Estimated by a model fitted to DFT

## zinc-blende CdTe, single Sc atom replacing Cd paired with Ga on the Cd sublattice at nearest-neighbour distance
ML-predicted HSE06 results
defect-pair binding energy for Ga_Cd(+1) + Sc_Cd(+1) → Ga_Cd–Sc_Cd(+2): -0.21 eV

## zinc-blende GaP, Ge substituting for Ga adjacent to a single Sb atom replacing Ga
ML-HSE06 results
charge-conserving binding energy for Ge_Ga(+1) + Sb_Ga(0) → Ge_Ga–Sb_Ga(+1): 0.12 eV

## alpha-Al2O3 (space group R-3c), silicon substituting for aluminum paired with strontium on the aluminum site
ML-HSE06 results
energy lowering upon pairing, Si_Al(-3) + Sr_Al(-1) → Si_Al–Sr_Al(-4): -0.21 eV

## C (space group Fd-3m), nearest-neighbour pair of substitutional Na on the C site and the Mg-on-C substitution
ML-HSE06 results
binding energy (positive if they attract) (between neutral defects): 8.18 eV

## bixbyite Sc2O3, Ga on O's site next to K on Sc's site
ML-predicted HSE06 results
binding energy with the Fermi level at mid-gap: 2.71 eV

## monoclinic ZrO2, -2 state of O-site S with an adjacent O vacancy
surrogate r2SCAN results
long-range migration barrier: 2.99 eV

## monoclinic HfO2 (space group P21/c), Li_i-O_i pair
estimated HSE06 results
binding energy (positive if they attract) (between neutral defects): 3.19 eV

## GeO2, C on interstitial sites [0], α-quartz
ML-predicted HSE06 results
hopping barrier for long-range diffusion: 2.17 eV